# A fitted model's guesses

crystal; space group; functional; remark; result
triclinic As3 Cu1 Si16 Sr12; P1; ML-HSE06; -; estimated band-gap energy 0.9 eV
a-TiO2–Na2O (73.4 mol% TiO2, 26.6 mol% Na2O); -; ML-r²SCAN; a learned potential made the glass; dielectric constant κ (static) 18